formula & symmetry & method & result \\
\hline
V₂RhPt₃ intermetallic & Pmm2, orthorhombic & ML-r²SCAN & lowest plasmon excitation energy 12.7 eV \\
lithium magnesium antimonide LiMgSb & F4̄3m, cubic & ML-r²SCAN & (k_t²)_max 0.15 % \\
IrGeO₄ & Cmmm, orthorhombic & ML-r²SCAN & vib. free energy (100 K) 77.3 meV/atom \\
tantalum ruthenium sulfide TaRu₂S₆ & C2/m, monoclinic & ML-r2SCAN+rVV10 & minimum unscreened plasma frequency 0.66 eV \\